# Neural-network predictions for known or invented materials (not first-principles results)

ML-r2SCAN+U predicts that monoclinic La2NiSnO6 in P2_1/c (at 300 K) has a lattice thermal conductivity κ_pure of isotopically pure material of 4.6 W/m·K. ML-r²SCAN predicts that rhombohedral Na3AuS2 in R-3c (at 300 K) has a lattice thermal conductivity κ_pure of isotopically pure material of 2.01 W/m·K. ML-r2SCAN+rVV10 predicts that orthorhombic Ba5Al2S8 in Cmce (temperature: 300) has an isotopically pure average lattice thermal conductivity at 300 K (r2SCAN, BTE) of 1.05 W/m·K. ML-r²SCAN predicts that triclinic CuCd2(PO4)2 in P-1 (at 300 K) has a lattice thermal conductivity κ_pure of isotopically pure material of 4.1 W/m·K. ML-r²SCAN predicts that triclinic NaCa3Si3S7 in P-1 (at 300 K) has a lattice thermal conductivity κ_pure of isotopically pure material of 1.56 W/m·K. ML-r2SCAN+rVV10 gives tetragonal NaInCl3 in I4_122 (at 300 K) a lattice thermal conductivity κ_pure of isotopically pure material of 0.56 W/m·K. ML-r2SCAN+rVV10 gives tetragonal AgCdInS3 in I-42d (temperature: 300) an isotopically pure average lattice thermal conductivity at 300 K (r2SCAN, BTE) of 0.92 W/m·K. ML-r²SCAN predicts that monoclinic SrB4N5H in P2_1/c (temperature: 300) has an isotopically pure average lattice thermal conductivity at 300 K (r2SCAN, BTE) of 5.0 W/m·K. ML-r²SCAN gives SrGa2As2 in P2 (at 300 K) a lattice thermal conductivity κ_pure of isotopically pure material of 3.6 W/m·K. ML-r²SCAN predicts that orthorhombic CsYCdTe3 in Cmcm has an isotopically pure average lattice thermal conductivity at 300 K (r2SCAN, BTE) of 0.93 W/m·K. ML-r²SCAN predicts that Pt3HfO8 in Pm (temperature: 300) has an isotopically pure average lattice thermal conductivity at 300 K (r2SCAN, BTE) of 41 W/m·K. ML-r²SCAN gives monoclinic Mg3SeO2 in Cc (at 300 K) a lattice thermal conductivity κ_pure of isotopically pure material of 13.0 W/m·K. ML-r2SCAN+rVV10 predicts that orthorhombic Ga4SiC4 in Pnma (temperature: 300) has an isotopically pure average lattice thermal conductivity at 300 K (r2SCAN, BTE) of 11.8 W/m·K. ML-r2SCAN+rVV10 gives monoclinic Ba6Te3Se2O in C2/m (at 300 K) a lattice thermal conductivity κ_pure of isotopically pure material of 1.84 W/m·K. ML-r²SCAN gives tetragonal Hf2Zr4BeHgSe14 in I-4m2 (temperature: 300) an isotopically pure average lattice thermal conductivity at 300 K (r2SCAN, BTE) of 1.79 W/m·K. ML-r²SCAN gives monoclinic MgGa10O16 in Cm (temperature: 300) an isotopically pure average lattice thermal conductivity at 300 K (r2SCAN, BTE) of 12.7 W/m·K. ML-r2SCAN+rVV10 predicts that monoclinic Ge2Se3 in C2/c has an isotopically pure average lattice thermal conductivity at 300 K (r2SCAN, BTE) of 1.08 W/m·K. ML-r2SCAN+U gives Mn2CoTeO6 in Im-3m (at 300 K) a lattice thermal conductivity κ_pure of isotopically pure material of 4.3 W/m·K. ML-r²SCAN predicts that Ag2P4O11 in P-1 has an isotopically pure average lattice thermal conductivity at 300 K (r2SCAN, BTE) of 0.93 W/m·K. ML-r²SCAN predicts that V2InAgO8 in C2 (at 300 K) has a lattice thermal conductivity κ_pure of isotopically pure material of 2.73 W/m·K. ML-r²SCAN gives triclinic Sc4Sn3S2O9 in P-1 (at 300 K) a lattice thermal conductivity κ_pure of isotopically pure material of 3.7 W/m·K. ML-r²SCAN gives Ca2SmAl2Bi2BrO9 in P1 (at 300 K) a lattice thermal conductivity κ_pure of isotopically pure material of 2.02 W/m·K. ML-r²SCAN predicts that monoclinic SrMgCdP2 in C2/m has an isotopically pure average lattice thermal conductivity at 300 K (r2SCAN, BTE) of 2.32 W/m·K. ML-r²SCAN predicts that monoclinic CaPt2O5 in P2_1/c has an isotopically pure average lattice thermal conductivity at 300 K (r2SCAN, BTE) of 13.0 W/m·K. ML-r²SCAN predicts that cubic NaLaRuH6 in F-43m (at 300 K) has a lattice thermal conductivity κ_pure of isotopically pure material of 8.4 W/m·K. ML-r²SCAN predicts that cubic K6W2O9 in Fm-3m (at 300 K) has a lattice thermal conductivity κ_pure of isotopically pure material of 0.88 W/m·K. ML-r2SCAN+U predicts that Ba2CrO4Br in Pbcm (at 300 K) has a lattice thermal conductivity κ_pure of isotopically pure material of 1.49 W/m·K. ML-r2SCAN+U gives rhombohedral NiMn3O7 in R-3 (at 300 K) a lattice thermal conductivity κ_pure of isotopically pure material of 38 W/m·K. ML-r2SCAN+U gives monoclinic Li2MnBe2Mo2P4O17 in P2_1 (at 300 K) a lattice thermal conductivity κ_pure of isotopically pure material of 4.7 W/m·K. ML-r2SCAN+rVV10 gives monoclinic GdSiS3 in P2_1/c (at 300 K) a lattice thermal conductivity κ_pure of isotopically pure material of 1.59 W/m·K. ML-r²SCAN gives SrGeOF4 in Pbcm (at 300 K) a lattice thermal conductivity κ_pure of isotopically pure material of 2.51 W/m·K. ML-r²SCAN predicts that Fr3(Ge12H12)Cl in R-3m (at 300 K) has a lattice thermal conductivity κ_pure of isotopically pure material of 1.20 W/m·K.